Approximate values from a learned model (not simulated directly):

PrGa6 [No. 47] / ML-r2SCAN meta-GGA / plasma frequency 4.8 eV
FrCu3SeS [Imm2] / ML-r²SCAN+rVV10 / energy of formation -0.5 eV per atom
SnTe [No. 20], (1 3 0) slab, from the bulk band edges / ML-r²SCAN+rVV10 / ionization potential 4.6 eV
TiIr3 on AlN(0001) / ML-r²SCAN with HSE06 band edges (remark: this method failed a lab check) / electron barrier 3.2 eV